Values estimated by a neural network (not calculations).

HfMgTi2N (space group #223) by ML-DFT-PBEsol => room-temperature resistivity 34.0 μΩ·cm
Er3Ru3Ga8 (space group #71) by ML-DFT-r2SCAN => room-temperature resistivity 77 μΩ·cm
Zn3Sb (space group Pm-3n) by ML-PBEsol+SOC => room-temperature resistivity 20.5 μΩ·cm
Nd2ReNi3Pd4Pt2 (space group #38) by ML-DFT-r2SCAN => room-temperature resistivity 40.6 μΩ·cm
LaPt3 (space group #225) by ML-DFT-r2SCAN => room-temperature resistivity 18.1 μΩ·cm
U4Al5SiNi18Pt2 (space group #71) by ML-DFT-r2SCAN => room-temperature resistivity 66 μΩ·cm
Y2P (space group #140) by ML-DFT-r2SCAN => room-temperature resistivity 55 μΩ·cm
Sc2Hf5Tl2Al2C4 (space group #164) by ML-DFT-PBEsol => room-temperature resistivity 17.7 μΩ·cm
YTi2N2 (space group #132) by ML-DFT-r2SCAN => room-temperature resistivity 34.1 μΩ·cm
Mg3Co (space group #185) by ML-PBEsol+SOC => room-temperature resistivity 33.5 μΩ·cm
Ba5Mg19Si12 (space group P-62m) by ML-DFT-r2SCAN => room-temperature resistivity 135 μΩ·cm
LiRhPdSb (space group #123) by ML-DFT-PBEsol => room-temperature resistivity 16.7 μΩ·cm
LuNb14VGaGe2 (space group #63) by ML-DFT-r2SCAN => room-temperature resistivity 99 μΩ·cm
Y3Zn11 (space group #71) by ML-DFT-r2SCAN => room-temperature resistivity 32.6 μΩ·cm
Th5Mn2Al15Ge3 (space group #217) by ML-DFT-PBEsol => room-temperature resistivity 77 μΩ·cm
Zn4Cu (space group #12) by ML-DFT-r2SCAN => room-temperature resistivity 5.6 μΩ·cm
TaRe3Si2 (space group #44) by ML-DFT-PBEsol => room-temperature resistivity 76 μΩ·cm
NpSc9Te13 (space group #21) by ML-DFT-r2SCAN => room-temperature resistivity 68 μΩ·cm
MgRh3B2 (space group #180) by ML-DFT-PBEsol => room-temperature resistivity 19.4 μΩ·cm
TiAl4C4 (space group #164) by ML-DFT-r2SCAN => room-temperature resistivity 81 μΩ·cm
TbCrGe (space group #62) by ML-DFT-r2SCAN => room-temperature resistivity 100 μΩ·cm
Rh4Pt3 (space group #71) by ML-DFT-PBEsol => room-temperature resistivity 9.3 μΩ·cm
HfZr7Sc8N8 (space group #129) by ML-DFT-r2SCAN => room-temperature resistivity 35.6 μΩ·cm
Mg3HfIr4 (space group #123) by ML-DFT-r2SCAN => room-temperature resistivity 4.30 μΩ·cm